Task: estimate the ML-DFT-HSE06 result for Mg_Al in lanthanum aluminum oxide (LaAl7O12) (space group C2/c) (remark: further charges may be stable).
Answer: E(-1/0) - E_VBM 0.78 eV

Q: What does ML-r2SCAN+U and HSE06 give for scandium vanadium oxide (Sc4V2O9) (space group P-3c1)?
A: The high-frequency dielectric constant ε∞ is 4.45.

Q: What does ML-r2SCAN+rVV10 give for amorphous B46Si36La14Y4 oxide (remark: a learned potential made the glass)?
A: The density is 3.03 g/cm3.

Q: What does ML-r2SCAN+rVV10 give for the Al6Sb4Te3(10-11) surface (space group R3)?
A: The IP is 5.22 eV.

Q: What does ML-DFT-r2SCAN give for the Zr-Sn-Ga compound Zr2SnGa3 (space group R-3m)?
A: The B0 is 111 GPa.

Q: What does ML-DFT-HSE06 give for magnesium cobalt oxide (Mg8Co3O16) (space group P1)?
A: The high-frequency dielectric constant ε∞ is 5.80.

Task: estimate the ML-DFT-r2SCAN result for DyLaGe (space group I4/mmm).
Answer: intrinsic resistivity at 300 K 115 micro-ohm cm

Q: What does ML-r2SCAN+rVV10 give for the (0001) face of tin telluride (Sn10Te3) (space group R-3m)?
A: The electron work function is 4.49 eV.